# Output of a DFT surrogate for known or invented materials

a-B₁₀P₉₀ (at.%) was studied in ML-r²SCAN (remark: a learned potential made the glass), where its mass density equals 3.09 g cm⁻³.
amorphous Mg58Sc28S14 oxide was studied in ML-r2SCAN+rVV10 (remark: a learned potential made the glass), where its mass density equals 3.30 g cm⁻³.
Mo₆₁Ta₂₇B₁₂ metallic glass (at.%) was studied in ML-r²SCAN (remark: a learned potential made the glass), where its mass density equals 11.65 g cm⁻³.
Within ML-r²SCAN, Mo₃₂Co₃₀Si₃₈ metallic glass (at.%) (remark: a learned potential made the glass) is found to have a mass density of 7.70 g cm⁻³.
amorphous Sr53Hf36B11 oxynitride with 7% N was studied in ML-r2SCAN+rVV10 (remark: a learned potential made the glass), where its mass density equals 6.00 g cm⁻³.
a-Zr₀.₄₄Hf₀.₄₃Si₀.₁₃O₁.₂₆₃N₀.₄₉₁ was studied in ML-r2SCAN+rVV10 (remark: a learned potential made the glass), where its mass density equals 7.11 g cm⁻³.
a-(ZrO₂)₀.₅₈(TiO₂)₀.₃₄(BaO)₀.₀₈ was studied in ML-r2SCAN+rVV10 (remark: a learned potential made the glass), where its mass density equals 4.98 g cm⁻³.
amorphous Si56B44 oxynitride with 10% N was studied in ML-r2SCAN+rVV10 (remark: a learned potential made the glass), where its mass density equals 2.09 g cm⁻³.
a-(SiO₂)₀.₆₃(Ta₂O₅)₀.₁₈₅(Al₂O₃)₀.₁₈₅ was studied in ML-r2SCAN+rVV10 (remark: a learned potential made the glass), where its mass density equals 3.95 g cm⁻³.
amorphous Al47Si36W17 oxide was studied in ML-r2SCAN+rVV10 (remark: a learned potential made the glass), where its mass density equals 3.42 g cm⁻³.
Zr₄₁Co₂₅Ti₂₃Ta₁₁ metallic glass (at.%) was studied in ML-r²SCAN (remark: a learned potential made the glass), where its mass density equals 7.70 g cm⁻³.
a-Si₀.₅₆La₀.₄₄O₁.₁₈₇N₀.₃₉₆ was studied in ML-r2SCAN+rVV10 (remark: a learned potential made the glass), where its mass density equals 4.62 g cm⁻³.
Co₇₄Ta₁₂B₁₄ metallic glass (at.%) was studied in ML-r²SCAN (remark: a learned potential made the glass), where its mass density equals 10.23 g cm⁻³.
a-La₉B₂₁P₇₀ (at.%) was studied in ML-r²SCAN (remark: a learned potential made the glass), where its mass density equals 3.86 g cm⁻³.
Within ML-r²SCAN, Ni₅₉Y₃₃Ti₈ metallic glass (at.%) (remark: a learned potential made the glass) is found to have a mass density of 6.60 g cm⁻³.
Hf₆₈Mo₂₆B₆ metallic glass (at.%) was studied in ML-r²SCAN (remark: a learned potential made the glass), where its mass density equals 12.86 g cm⁻³.
a-(CaO)₀.₆₀₁(SiO₂)₀.₃₀₆(Al₂O₃)₀.₀₉₃ was studied in ML-r2SCAN+rVV10 (remark: a learned potential made the glass), where its mass density equals 2.89 g cm⁻³.
a-(TeO₂)₀.₆₄₂(Bi₂O₃)₀.₂₃₅(ZrO₂)₀.₀₇₄(HfO₂)₀.₀₄₉ was studied in ML-r2SCAN+rVV10 (remark: a learned potential made the glass), where its mass density equals 6.77 g cm⁻³.
amorphous La52Hf41Ti7 oxide was studied in ML-r2SCAN+rVV10 (remark: a learned potential made the glass), where its mass density equals 7.31 g cm⁻³.
a-Si₀.₆₃B₀.₃₃P₀.₀₄O₁.₃₉₆N₀.₃₀₆ was studied in ML-r2SCAN+rVV10 (remark: a learned potential made the glass), where its mass density equals 2.21 g cm⁻³.
glassy HfGeOx (Hf:Ge = 87:13) was studied in ML-r2SCAN+rVV10 (remark: a learned potential made the glass), where its mass density equals 8.82 g cm⁻³.
a-La₀.₆₅In₀.₃₅O₀.₄₀₉N₀.₇₂₇ was studied in ML-r2SCAN+rVV10 (remark: a learned potential made the glass), where its mass density equals 6.27 g cm⁻³.
a-Al₁₉Ge₄₄As₆Se₃₁ (at.%) was studied in ML-r2SCAN+rVV10 (remark: a learned potential made the glass), where its mass density equals 4.56 g cm⁻³.
Within ML-r2SCAN+rVV10, a-Si₀.₆₁B₀.₁₈Nb₀.₁₃Al₀.₀₈O₁.₀₂₉N₀.₆₀₄ (remark: a learned potential made the glass) is found to have a mass density of 2.94 g cm⁻³.
Within ML-r2SCAN+rVV10, amorphous Sn49Zn41Ge10 oxide (remark: a learned potential made the glass) is found to have a mass density of 6.09 g cm⁻³.
Within ML-r2SCAN+rVV10, a-Ti₀.₆₆Hf₀.₃₄O₀.₅₂₈N₀.₉₈₁ (remark: a learned potential made the glass) is found to have a mass density of 6.40 g cm⁻³.
a-Ag₅₃Sn₁₆Si₂₂S₉ (at.%) was studied in ML-r2SCAN+rVV10 (remark: a learned potential made the glass), where its mass density equals 7.06 g cm⁻³.
a-(ZrO₂)₀.₈₅₇(Al₂O₃)₀.₁₄₃ was studied in ML-r2SCAN+rVV10 (remark: a learned potential made the glass), where its mass density equals 5.05 g cm⁻³.
Within ML-r2SCAN+rVV10, amorphous S43Ti26B23Al8 oxide (remark: a learned potential made the glass) is found to have a mass density of 2.90 g cm⁻³.
amorphous Sn47Ga41In12 oxide was studied in ML-r2SCAN+rVV10 (remark: a learned potential made the glass), where its mass density equals 6.21 g cm⁻³.
Within ML-r2SCAN+rVV10, a-Ge₃₁Si₉Sb₂₆Te₃₄ (at.%) (remark: a learned potential made the glass) is found to have a mass density of 5.41 g cm⁻³.
a-Sn₂₃Zn₁₈Sb₄₀Se₁₉ (at.%) was studied in ML-r2SCAN+rVV10 (remark: a learned potential made the glass), where its mass density equals 5.87 g cm⁻³.